However they are worded, all statements below give machine-learned estimates of the named method's results, not calculations or measurements. Some random noise has been added.

At the estimated r2SCAN level, the dopant segregation energy for interstitial Mn at the boundary between SiGe(001) and a film of NiSi2 (remark: an idealized interface) is -3.8 eV.
Note on a single Au interstitial at the interface of ZrW2 on Si(001) (remark: an idealized interface): energy of segregation (dopant at the optimal interface site minus dopant in the semiconductor) with estimated r2SCAN is about -3.2 eV.
As for the As-on-Si substitution at the interface of Si(111) with an overlayer of NbPt2 (relaxed from COD 1523673) (remark: an idealized interface), the bulk-to-interface transfer energy (dopant energy at the best interface site minus that in the semiconductor) with estimated r2SCAN comes out at -0.9 eV.
Next is a single Ti interstitial where PdCu3 meets Si(110) (remark: an idealized interface), where estimated r2SCAN puts the interfacial dopant segregation energy at about -2.1 eV.
Estimated r2SCAN | the Cd/Si(111) heterointerface hosting a substitutional Mg atom (remark: an idealized interface) | interface segregation energy | -1.8 eV
With estimated r2SCAN, the segregation energy (best interface site versus semiconductor bulk, negative values favour pile-up) for a substitutional Zn atom at the interface of Si(111) with an overlayer of HfN (remark: an idealized interface) is about -1.28 eV.
For reference, the estimated r2SCAN interfacial segregation energy for the YIn3/Si(110) heterointerface hosting an extra Zn atom between lattice sites (remark: an idealized interface) is about -2.4 eV.
Modelling an interstitial Sc atom at the buried interface of Co-covered Si(001) (remark: an idealized interface) with estimated r2SCAN, one finds that the interface segregation energy (lowest-energy interface site minus semiconductor bulk site) is -3.0 eV.
The value we adopt for the estimated r2SCAN minimum segregation energy (interface minus semiconductor interior, at the most favourable site) of Bi on a host lattice site at the interface of Ge(110) with an overlayer of Rh (remark: an idealized interface) is -1.5 eV.
The segregation energy (best interface site versus semiconductor bulk, negative values favour pile-up) that estimated r2SCAN assigns to Ga on the Si sublattice at the Si(001) face beneath a layer of ErAs (remark: an idealized interface) is about -1.09 eV.
The entry for substitutional Sn on the Ge site where Pd2Si meets Ge(111) (remark: an idealized interface) records the estimated r2SCAN dopant segregation energy (positive if the dopant prefers the semiconductor interior to every interface site) as about -0.2 eV.
The estimated r2SCAN dopant segregation energy for an interstitial vanadium atom sitting between the Mo3Si film and the Si(110) surface (remark: an idealized interface) is about -2.9 eV.
For an extra Nb atom between lattice sites at the interface that Si(001) forms with GdSi2 (ThSi2 type) (remark: an idealized interface), the interfacial segregation energy (energy at the preferred interface site, taking the semiconductor interior as zero) at the estimated r2SCAN level of theory is -2.7 eV.
